Estimated by a model fitted to DFT

formula & method & remark & result \\
\hline
Cu(111) bonded to CaTiO$_3$(001) & surrogate r²SCAN+rVV10 & this method failed a lab check: a work of adhesion's change between two substrates & interface separation energy 0.92 J m-2 \\
CaAg(010) (Cmcm) on a Ti$_6$Ge$_5$(110) (Ibam) substrate & surrogate r²SCAN+rVV10 & - & work of separation per unit area 2.04 J m-2 \\